Estimates from a network trained on simulations for known or invented materials.

| compound | space group | system | functional | remark | result |
|---|---|---|---|---|---|
| crystalline Ta3ZrN4 on amorphous ZrO2 | - | - | ML-r2SCAN meta-GGA | a learned potential made the glass | unrelaxed interfacial separation energy per unit area 1.18 J m-2 |
| CsLiZnO2 | I-4m2 | - | ML-HSE06 hybrid DFT | - | estimated band-gap energy 4.11 eV |
| Pnnm PtO2(010) on C2/c Ta2O5(110) | - | - | ML-r2SCAN+rVV10 | this method failed a lab check | work per unit area to separate the interface into two free surfaces 1.21 J m-2 |
| orthorhombic Sr4Al4In2O13 | Pnma, #62 | - | ML-r2SCAN meta-GGA | - | high-frequency dielectric constant ε_∞ 3.19 |
| tetragonal Tl3Ge4As3Pt11(001) surface | I4/m, #87 | - | ML-r2SCAN+rVV10 | - | specific surface energy 0.81 J m-2 |
| orthorhombic Ca2Ta3SiC2 | Pnma, #62 | - | ML-r2SCAN meta-GGA | - | plasma frequency ω_p 2.59 eV |
| tetragonal HfTa4Fe5 | P4/mmm, #123 | - | ML-r2SCAN meta-GGA | - | ρ(300 K) 25.8 μΩ-cm |
| rhombohedral TlBiTeSe | R-3m, #166 | bismuth-site iron (FeBi) | ML-HSE06 hybrid DFT | further charges may be stable | (+/0) level relative to the valence band maximum 0.01 eV |